At the ML-DFT (r2SCAN) level, Ca3La2Pd2 (space group C2/m) shows a modulus of elasticity in shear of 15 GPa.

According to ML-r²SCAN with HSE06's shift, a-La0.53Te0.39Zr0.08O1.73 (remark: a learned potential made the glass; this method failed a lab check) has an estimated optical band gap Eg from the Tauc plot of 3.9 eV.

At the ML-r²SCAN+rVV10 level, a-Si0.51B0.33Al0.16O1.75 (remark: a learned potential made the glass) shows an E of 54 GPa.

At the ML-hybrid DFT (HSE06) level, Cs3NaZr2Te6 (space group C2/m) shows an estimated energy band gap of 1.4 eV.

According to ML-DFT (r2SCAN), Hf4Pd4Ga2SbAs (space group I-42m) has an estimated energy band gap of 0.4 eV.

According to ML-r²SCAN+rVV10, a-Sr0.92Zr0.08O1.08 (remark: a learned potential made the glass) has a formation energy relative to the pure elements of -3.0 eV/atom.

According to ML-r²SCAN+rVV10, the Cr–O antisite pair in Ge17H15ZnCrO6 (space group C2/c) (charge: 0) has a site-exchange energy for two neighboring atoms of 5.1 eV.

At the ML-r²SCAN+rVV10 with HSE06 band edges level, TiAl(101) on BaWO4(001) (scheelite structure) shows an electron injection barrier of 1.4 eV.

According to ML-DFT (r2SCAN), Ga at infinite dilution in Si (silicon) (space group Im-3m) has a ΔH_sol (elemental solute reference) of 0.7 eV.

At the ML-DFT (r2SCAN) level, SrLa3Ir8 (space group R3m) shows a plasma frequency of 2.7 eV.

According to ML-r²SCAN+rVV10, C8H16N4S2 (space group P63/mmc) (remark: without LO-TO splitting) has a highest Γ-point phonon frequency of 3410 1/cm.

According to an ML model of the study of adsorption in HSE06+D4 (starting from r²SCAN's structures), the Mg3Co11F4(0001) surface (space group P6/mmm) has an E_ads(H) from HSE06+D4 of -0.4 eV.

According to ML-DFT (r2SCAN), Ga at infinite dilution in Ti (titanium) (space group P63/mmc) has a ΔH_sol (elemental solute reference) of -1.1 eV.

At the ML model of a learned potential level, amorphous Sb59Mg41 oxynitride with 33% N shows a specific mass of 4.6 g/cm3.

According to ML-hybrid DFT (HSE06), CaZn6Cd2Se9 (space group P-1) has an estimated energy band gap of 2.2 eV.

According to ML-HSE06 with spin–orbit coupling, the In0.25Ga0.75As/In0.5Al0.5As0.875P0.125 heterojunction (substrate: InP(110)) (remark: this method failed a lab check) has a valence band step from In0.5Al0.5As0.875P0.125 to In0.25Ga0.75As of 0.4 eV.